These calculated values have been blurred a little, so none is exact.

Our approximate HSE06 + SOC estimate of the Ec(In0.3125Ga0.6875Sb) - Ec(InAs) for the InAs/Ga0.6875In0.3125Sb interface (substrate: AlAs0.0625Sb0.9375(110)) is 1.0 eV.
Approximate HSE06 + SOC Ec(Cd0.0625Zn0.9375O) - Ec(Mg0.375Zn0.625O) for Mg0.375Zn0.625O/Cd0.0625Zn0.9375O on ZnO(0001): -0.92 eV.
For the Ec(Al0.125Ga0.875P) - Ec(Al0.3125Ga0.6875P) for the Ga0.6875Al0.3125P/Ga0.875Al0.125P interface (substrate: Al0.125Ga0.875P(110)), the approximate HSE06 + SOC value is 0.12 eV.
If approximate HSE06 + SOC is used for the In0.9375Al0.0625As0.5P0.5/In0.8125Al0.1875As0.75P0.25 interface (substrate: In0.5625Al0.4375As(001)), the resulting Ec(In0.8125Al0.1875As0.75P0.25) - Ec(In0.9375Al0.0625As0.5P0.5) is about -0.2 eV.
Next is the Mg0.6875Zn0.3125Se/ZnTe0.4375Se0.5625 interface (substrate: InP(001)), where approximate HSE06 + SOC puts the Ec(ZnSe0.5625Te0.4375) - Ec(Zn0.3125Mg0.6875Se) at about -0.15 eV.
The entry for the Si0.4375Ge0.5Sn0.0625/Si interface (substrate: Si0.75Ge0.25(001)) records the approximate HSE06 + SOC Ec(Si) - Ec(Si0.4375Ge0.5Sn0.0625) as about -0.51 eV.
The approximate HSE06 + SOC Ec(InAs0.5625P0.4375) - Ec(In0.8125Al0.1875As0.5P0.5) for In0.8125Al0.1875As0.5P0.5/InAs0.5625P0.4375 on InP(001) is about -0.22 eV.
The Ec(AlAs0.3125Sb0.6875) - Ec(Al0.0625Ga0.9375As0.125Sb0.875) that approximate HSE06 + SOC assigns to Al0.0625Ga0.9375As0.125Sb0.875/AlAs0.3125Sb0.6875 on InP(110) is about -0.05 eV.
